Neural-network predictions for known or invented materials (not simulated directly)

ML-r²SCAN run on Ca₂Pd₂Cu₃ in C2/m, #12 finished: interband ε2 at 0.5 eV = 66
ML-r²SCAN run on SrPd₆Al₄ in P-6m2, #187 finished: interband ε2 at 0.5 eV = 78
ML-r²SCAN run on Sr2Mg3Sn2 in C2/m finished: interband ε2 at 0.5 eV = 22.9
ML-r²SCAN run on CaYPt₂Ge₄ in Amm2, #38 finished: interband ε2 at 0.5 eV = 49
ML-r²SCAN run on ordered Zr₀.₅Hf₀.₅SiAs₂ in I-4, #82 finished: interband ε2 at 0.5 eV = 29.5
ML-r²SCAN run on LaRuP₃ in I4mm, #107 finished: interband ε2 at 0.5 eV = 21.7
ML-r2SCAN+rVV10 run on Bi₈Te₂Os₂S₁₁ in P2/m, #10 finished: interband ε2 at 0.5 eV = 5.4
ML-r²SCAN run on LaCu₃O₄ in Pm-3n, #223 finished: interband ε2 at 0.5 eV = 13.5
ML-r²SCAN run on La₂Ni₄AlGe₃ in P-4m2, #115 finished: interband ε2 at 0.5 eV = 74
ML-r²SCAN run on CaGa₇ in Fm-3m, #225 finished: interband ε2 at 0.5 eV = 186
ML-r²SCAN run on ScTi₂Ru₃ in P4/mmm, #123 finished: interband ε2 at 0.5 eV = 22.0
ML-r²SCAN run on Sc3Ga2N in P4132 finished: interband ε2 at 0.5 eV = 43.3